Machine-learning estimates, not calculations

When the (Re_Hf–C_Hf) defect complex in baddeleyite-type hafnium dioxide is calculated with ML-predicted HSE06 (remark: shallow levels aren't counted), the charge-state transition level (−4/−3) referenced to the VBM is 5.23 eV.